compound, theory, remark, E_c − E_F at the interface [eV]
Gd2O3 (110) (Ia-3) with a Cu6Sn5 (100) (C2/c) overlayer, ML-r2SCAN+rVV10 with HSE06 band edges, this method failed a lab check; 4f levels left out, 2.00
SiC (110) (F-43m) with a TbHg (110) (Pm-3m) overlayer, ML-r2SCAN+rVV10 with HSE06 band edges, this method failed a lab check; 4f levels left out, 0.65
Ba2PbO4 (112) (I4/mmm) with a NdSe (100) (Fm-3m) overlayer, ML-r2SCAN+rVV10 with HSE06 band edges, this method failed a lab check; 4f levels left out, -0.38
"Im-3m Cr(100) on Cmce Ba2PdF6(111), fit 2", ML-r2SCAN+rVV10 with HSE06 band edges, this method failed a lab check, 1.27